A machine-learned model estimated all of the following values to approximate the stated functional; they are not calculations or measurements. Some random noise has been added.

Our ML-predicted r2SCAN meta-GGA estimate of the minimum segregation energy (interface minus semiconductor interior, at the most favourable site) for S at an interstitial site at the buried interface of Ru2Si-covered SiGe (110) (remark: an idealized interface) is -0.9 eV.
Method: ML-predicted r2SCAN meta-GGA; property: interface segregation energy (referenced to the dopant inside the semiconductor, negative if the best interface site attracts it); structure: interstitial O located at the Si (110)/W boundary (remark: an idealized interface); value: -0.71 eV.
At the ML-predicted r2SCAN meta-GGA level, the segregation energy (minimum dopant energy over interface sites minus its energy within the semiconductor) for one Be atom in place of a host Si atom sitting between the TaPt2 film and the Si (001) surface (remark: an idealized interface) is -2.0 eV.
Within ML-predicted r2SCAN meta-GGA, the segregation energy (dopant energy at the best interface site minus that inside the semiconductor) for substitutional Zn at an interface site in the PdH/Si (111) stack (remark: an idealized interface) comes to -1.98 eV.
With ML-predicted r2SCAN meta-GGA, the segregation energy (energy change on moving the dopant from inside the semiconductor to its most stable interface site) for the Mo interstitial at the interface of Nb3In on Si (111) (remark: an idealized interface) is -2.65 eV.
For a single Zr interstitial at the interface that Ge (110) forms with WSi2 (remark: an idealized interface), ML-predicted r2SCAN meta-GGA gives the dopant segregation energy (positive if the dopant prefers the semiconductor interior to every interface site) as about -3.1 eV.
The ML-predicted r2SCAN meta-GGA data give the interfacial segregation energy for a single vanadium interstitial at the interface between Ta (bcc) and Si (110) (remark: an idealized interface) as -3.0 eV.
Going by ML-predicted r2SCAN meta-GGA, the interfacial dopant segregation energy for the Ta interstitial at the Ge (001) face beneath a layer of a-Lu0.8Nb0.2O1.7 (remark: an idealized interface; a learned potential made the glass) should be -4.1 eV.
We report the ML-predicted r2SCAN meta-GGA interfacial segregation energy for one Cu atom in an interstitial position at the buried interface of V3Ge-covered SiGe (001) (remark: an idealized interface) as -2.0 eV.
We report the ML-predicted r2SCAN meta-GGA segregation energy per atom (most stable interface position minus a position inside the semiconductor) for Sb substituting for Ge at the plane of contact between TiSi2 and Ge (001) (remark: an idealized interface) as -0.7 eV.
The value we adopt for the ML-predicted r2SCAN meta-GGA segregation energy (negative when the best interface site is more stable than a site inside the semiconductor) of the HfN/Si (111) interface with one Au atom in an interstitial position (remark: an idealized interface) is -2.2 eV.
For the segregation energy (negative when the best interface site is more stable than a site inside the semiconductor) for Tl (hcp) on Si (001) with Zn at an interstitial site at the interface (remark: an idealized interface), the ML-predicted r2SCAN meta-GGA value is -1.78 eV.
